{"compound": "Ga₃RhO₆", "space_group": "P2₁/m", "system": "(010) slab", "method": "an ML model of the study of adsorption in HSE06+D4 (starting from r2SCAN's structures)", "adsorption energy E_ads of NH₃ calculated using HSE06 with the D4 dispersion correction [eV]": -1.98}
{"compound": "Mg₂S", "space_group": "Pnma", "system": "(001) slab", "method": "ML-RPBE", "ΔE_CO* (RPBE) [eV]": -0.53}
{"compound": "Co₃Ru₃Zn₂Al₄", "space_group": "P4/mmm", "system": "(001) slab", "method": "ML-RPBE", "RPBE adsorption energy of N [eV]": -0.54}
{"compound": "Al5Fe3", "space_group": "P4/mmm", "system": "(112) surface", "method": "ML-r2SCAN", "DFT-r2SCAN adsorption energy of atomic fluorine [eV]": -1.62}
{"compound": "YMg₄Pd", "space_group": "Pmma", "system": "(211) slab", "method": "ML-RPBE", "RPBE adsorption energy of N [eV]": -1.65}
{"compound": "tungsten monocarbide", "space_group": "P6̄m2", "system": "(101̄0) slab", "method": "an ML model of the study of adsorption in HSE06+D4 (starting from r2SCAN's structures)", "adsorption energy E_ads of CO calculated using HSE06 with the D4 dispersion correction [eV]": -2.88}
{"compound": "TiMn₃GaSi₆Ni₄", "space_group": "Pnma", "system": "(101) slab", "method": "ML-BEEF-vdW, on RPBE's structures", "BEEF-vdW hydrogen adsorption energy E_ads [eV]": -0.47}
{"compound": "CrCoCu4Ni4Pd14", "space_group": "C2/m", "system": "(001) surface", "method": "ML-RPBE", "RPBE adsorption energy of S [eV]": -1.19}
{"compound": "Mg₂ZnInB₂MoRh₅", "space_group": "P4/mbm", "system": "(310) slab", "method": "ML-RPBE", "RPBE adsorption energy of O [eV]": -1.17}
{"compound": "ZnPbO3", "space_group": "R-3", "system": "(01-12) surface", "method": "an ML model of the study of adsorption in HSE06 (starting from r2SCAN's structures)", "H adsorption energy (HSE06) [eV]": -1.69}
{"compound": "IrPt₆Bi", "space_group": "Fm3̄m", "system": "(110) slab", "method": "ML-r2SCAN", "energy of adsorption of CO (r²SCAN meta-GGA) [eV]": -2.24}
{"compound": "InAlTeS", "space_group": "P3m1", "system": "(10-11) surface", "method": "ML-r2SCAN", "energy of adsorption of NH₂ (r²SCAN meta-GGA) [eV]": -0.32}